Please note that all values here are machine-learned estimates of the indicated method's results, not actual calculations or measurements. Some random noise has been added.

For reference, the estimated DFT-HSE06 binding energy (positive if they attract) (between neutral defects) for the Zr–In complex (Zrᵢ–In_B) in zinc-blende BN is 0.66 eV.
Checked the estimated DFT-HSE06 binding energy (positive if they attract) (between neutral defects) for a vacancy of N next to As on N's site in h-BN (P63/mmc) and got 1.80 eV.
The value we adopt for the estimated DFT-HSE06 binding energy of the added interstitial of a single molybdenum interstitial trapped by a cluster of four Mg substituted next to a vacancy in diamond cubic Si (remark: all defects neutral) is 2.2 eV.
The estimated DFT-r2SCAN segregation energy (final minus initial energy as the dopant leaves the semiconductor interior for the best interface site) for an interface between Y2In (relaxed from COD 1539401) and SiGe(001) containing the Pt_i defect (remark: an idealized interface) is about -3.2 eV.
Estimated DFT-HSE06 binding energy (positive if they attract) (between neutral defects) for a vacancy–Bi defect pair (V$_{O}$–Bi$_{O}$) in zinc monoxide: about 1.01 eV.
[estimated DFT-r2SCAN] The dopant segregation energy for the Zn_i defect sitting between the LaOs2 film and the Si(111) surface (remark: an idealized interface) is about -2.0 eV.
